Estimated by a model fitted to DFT

## monoclinic HfO2 in P21/c, Y on Hf's site next to interstitial vanadium (V, which isn't a vacancy)
ML-predicted DFT-HSE06 results
remark: shallow levels aren't counted
(2+/+) level relative to the valence band maximum: 2.66 eV

## α-quartz SiO2, first-neighbour pair formed by the C_O substitutional defect and the Sb_Si substitutional defect
ML-predicted HSE06 results
binding energy when E_F lies at the conduction band's bottom: -0.38 eV

## HfZrO4 in Pc, substitutional S on the O site directly beside the Li_i defect, an ordered alloy
ML-predicted HSE06 results
association energy for S_O(+2) + Li_i(+1) → S_O–Li_i(+3): -0.11 eV

## SiC in P63mc, Ni migration by the interstitial mechanism, 4H, charge +2
ML-estimated r2SCAN results
kinetic barrier to long-range diffusion: 2.18 eV